Rough figures, taken from calculations and perturbed at random.

According to approximate r2SCAN+rVV10 with HSE06 band edges, the φ<sub>Bn</sub> for a tetragonal Ta<sub>5</sub>Si<sub>3</sub>(211) contact to rhombohedral MgB<sub>9</sub>N(10-11) (remark: this method failed a lab check: a barrier's change between two metals on one substrate) equals about 1.57 eV.
The table lists the approximate r2SCAN with HSE06 band edges φ<sub>Bn</sub> for Nb<sub>3</sub>Ga deposited on CdSe(000-1) (remark: this method failed its lab check) as 0.50 eV.
We report the approximate r2SCAN+rVV10 with HSE06 band edges φ<sub>Bn</sub> for a tetragonal TiSb<sub>2</sub>(110) contact to tetragonal SrCu<sub>2</sub>O<sub>2</sub>(100) (remark: this method failed a lab check: a barrier's change between two metals on one substrate) as about 1.4 eV.
Method: approximate r2SCAN+rVV10 with HSE06 band edges; property: φ<sub>Bn</sub>; structure: a cubic LaTe(100) contact to hexagonal Si<sub>3</sub>N<sub>4</sub>(11-20) (remark: this method failed a lab check: a barrier's change between two metals on one substrate); value: 2.39 eV.
With approximate r2SCAN+rVV10 with HSE06 band edges, the φ<sub>Bn</sub> for ML WS<sub>2</sub> in contact with Zn(10-10) (remark: this method failed a lab check: a barrier's change between two contacts, against spectra) is about 0.6 eV.
The short answer is that the approximate r2SCAN+rVV10 with HSE06 band edges φ<sub>Bn</sub> for a tetragonal CrO<sub>2</sub>(100) contact to monoclinic Pb<sub>2</sub>O<sub>3</sub>(10-1) (remark: this method failed a lab check: a barrier's change between two metals on one substrate) is 1.05 eV.
